Estimated by a model fitted to DFT

Compound, Method, Remark, Ideal work of separation [J m⁻²]
Sr(111) coating on rutile-structured GeO₂(101), estimated r²SCAN+rVV10, this method failed a lab check: a work of adhesion's change between two substrates, 3.56
LuRh₂(100)/YSi(001) junction, estimated r²SCAN+rVV10, -, 3.21
TaGe₂(101̄0)/Co₂MnSi(110) junction, estimated r²SCAN+rVV10, -, 3.27
Y₅Ge₃(101̄0)/SrZnO₂(001) junction, estimated r²SCAN+rVV10, this method failed a lab check: work of separation, 2
TaS₂(0001)/FeSe₂(101) junction, estimated r²SCAN+rVV10, this method failed a lab check: work of separation, 0.43
β-W(110)/Rb₂TeCl₆(110) junction, estimated r²SCAN+rVV10, this method failed a lab check: work of separation, 2.19
Al(111)/AgCoO₂(0001) junction, estimated r²SCAN+rVV10, this method failed a lab check: work of separation, 2.29
TiSe₂(0001)/Ti₂C(111) junction, estimated r²SCAN+rVV10, -, 3.18
ZnAl₂S₄(110)/tetragonal ZrO₂(100) junction, estimated r²SCAN+rVV10, -, 0.84
FePt(100)/V₂C(111) junction, estimated r²SCAN+rVV10, -, 4.89
IrO₂(110)/La₂BiO₂(103) junction, estimated r²SCAN+rVV10, -, 2.23
Cmcm TiSi2(010) on Pm-3m PdCu3(100), estimated r²SCAN+rVV10, -, 4.28
HfS₂(0001)/BaO₂(001) junction, estimated r²SCAN+rVV10, -, 0.37
Co₂MnGa(110)/SrSe(100) junction, estimated r²SCAN+rVV10, this method failed a lab check: work of separation, 0.96
I4/mmm NbPd3(001) on Fm-3m Li2Te(111), estimated r²SCAN+rVV10, this method failed a lab check: work of separation, 1.19
Ir(100)/Cu(110) junction, estimated r²SCAN+rVV10, -, 4.17
F-43m AlSb(111)A on R-3c Fe2O3(0001), estimated r²SCAN+rVV10, -, 2.16
Ir(001) coating on KMgF₃(110), estimated r²SCAN+rVV10, this method failed a lab check: a work of adhesion's change between two substrates, 0.71
MgPd(100)/ScTaO₄(110) junction, estimated r²SCAN+rVV10, this method failed a lab check: work of separation, 1.05
Cmcm YSi(111) on Fm-3m CaTe(100), estimated r²SCAN+rVV10, this method failed a lab check: work of separation, 0.84
TaRu(101)/CdF₂(110) junction, estimated r²SCAN+rVV10, this method failed a lab check: work of separation, 2.43
Pm-3m LaB6(111) on P63/mmc K3Bi(0001), estimated r²SCAN+rVV10, this method failed a lab check: work of separation, 1.01
Fd-3m MgCu2(110) on P6/mmm SrPd5(0001), estimated r²SCAN+rVV10, -, 3.65
Fm-3m NdTe(100) on P63/mmc Ti2GaC(10-10), estimated r²SCAN+rVV10, -, 1.29
Pm-3m LaCd(110) on F-43m ZnTe(110), estimated r²SCAN+rVV10, this method failed a lab check: work of separation, 1.23
Pb(100)/ZrS₃(001) junction, estimated r²SCAN+rVV10, this method failed a lab check: work of separation, 0.4
NbGa₃(001)/K₂PtS₂(011) junction, estimated r²SCAN+rVV10, this method failed a lab check: work of separation, 0.64
Cmcm Zr3AlN(001) on Pm-3m ScPd3(111), estimated r²SCAN+rVV10, -, 3.36
TiC(100)/Ti₃AlN(100) junction, estimated r²SCAN+rVV10, -, 2.81
Pt(100)/PtTe(0001) junction, estimated r²SCAN+rVV10, -, 2.32
MoSi₂(101)/ZrS₃(001) junction, estimated r²SCAN+rVV10, this method failed a lab check: work of separation, 0.91
Bi(0001) coating on WSi₂(110), estimated r²SCAN+rVV10, "this method has passed no lab check, and failed one on pairs that react", 1.2